Sc₃GaB [No. 221], (110)-oriented surface by ML-r2SCAN -> surface energy σ 1.4 J m-2
BiB₇O₈F₈ [No. 2] by ML-r2SCAN+rVV10 -> effective mass (holes) 6 m_e
Zr₅GeSb₃ [No. 193] by ML-r2SCAN -> electron-phonon resistivity at 300 K 58 μΩ·cm
film of sodium(110) on aluminum nitride (112̄0) by ML-r2SCAN+rVV10 with HSE06 band edges -> ΦBn 2.3 eV